triclinic BaAg2SiSe3Te (space group P1) was studied in ML-HSE06, where its high-frequency dielectric constant ε∞ equals 6.6.

Within ML-r²SCAN, tetragonal calcium cerium selenide (CaCe2Se4) (space group I-42d) is found to have an electronic part of the relative permittivity at the r²SCAN level of 7.8.

Within ML-HSE06, cubic Pb2ZrGeO6 (space group Fm-3m) is found to have a high-frequency dielectric constant ε∞ of 5.6.

monoclinic Zn3Ge6P6Se2S (space group P21) was studied in ML-r²SCAN and r²SCAN+rVV10, where its high-frequency dielectric constant ε∞ equals 10.